* Ba7YNd16O48 (P-31m): ML-HSE06 (remark: 4f levels left out) predicted energy gap 0.44 eV
* DyCoSi (P4/nmm): ML-r²SCAN ΔEf -0.74 eV/atom
* Ba8Mn8Ag2Ru2O27 (P-1): ML-r²SCAN mh* 7.9 m_0
* AlRb₃F₆ (P2₁/c, monoclinic), (101̄) face: ML-r²SCAN E_surf 0.35 J/m²
* MgO-Ta₂O₅-Al₂O₃-SiO₂ glass (molar ratio 67.5:9.5:8.9:14.2): an ML model of a learned potential mass density ρm 4.14 g/cm^3
* BiInMg₆ (P4/mmm, tetragonal), (112) face: ML-r²SCAN electron work function 3.75 eV
* Au₂RaGeSe₃S (P1, triclinic): ML-r2SCAN and r2SCAN+rVV10 static dielectric constant κ 11.7
* CdAg₂SiSe₄ (I4̄2m, tetragonal), Li substitutional on Cd (Li_Cd): ML-HSE06 (remark: further charges may be stable) (1-/0) thermodynamic transition level above the valence band edge 0.07 eV
* Ni4Zn3Sn (I4/mmm), (103) surface: ML-r²SCAN E_surf 1.49 J/m²
* amorphous SiO₂–HfO₂ dielectric stack incorporating a layer of Ag–Mg–O with cation fractions of 50% Ag and 50% Mg: ML-r²SCAN (remark: a learned potential made the glass; this method failed a lab check; the HfO2 is largely crystalline) ΔVt -0.789 V
* β-Al₀.₂₅In₀.₂₅Ga₁.₅O₃/β-Al₁.₅In₀.₅O₃ interface (substrate: β-AlGaO₃(010)): an ML model of a dielectric-dependent hybrid with spin–orbit coupling (remark: this method failed a lab check) hole barrier from β-Al₀.₂₅In₀.₂₅Ga₁.₅O₃ into β-Al₁.₅In₀.₅O₃ 0.27 eV
* HgSiO3 (R-3), (0001) surface, from the bulk band edges: ML-HSE06 ionization energy 6.25 eV
* CsCl-type HoHg(110)/cubic GaSb(111)B Schottky contact, fit 4: ML-r2SCAN+rVV10 with HSE06 band edges (remark: this method failed a lab check; 4f levels left out) φBn 0.55 eV
* amorphous Mg59Fe23Al18 oxide: ML-r²SCAN (remark: a learned potential made the glass) static relative permittivity 10.9
* tetragonal Th₂N₂Te(101) covered by MAX-phase Zr₂InN(0001): ML-r2SCAN+rVV10 (remark: this method failed a lab check) ideal work of separation 1.79 J/m²
* magnesium bromide (MgBr₂) (Pa3̄, cubic): ML-PBE0 static dielectric constant κ 7.5